ML estimates (not first-principles results):

[ML-r2SCAN] O₄Ti₃ (P6/mmm): ⟨ε2^inter⟩ (800–2500 nm) = 18.8
[ML-r2SCAN] Ba2ZrAl (Pmmm): ⟨ε2^inter⟩ (800–2500 nm) = 25.7
[ML-r2SCAN] Ca5YMn6 (Cmmm): ⟨ε2^inter⟩ (800–2500 nm) = 29.3
[ML-r2SCAN] Mn₂CoSe₄ (Fd3̄m): ⟨ε2^inter⟩ (800–2500 nm) = 15.6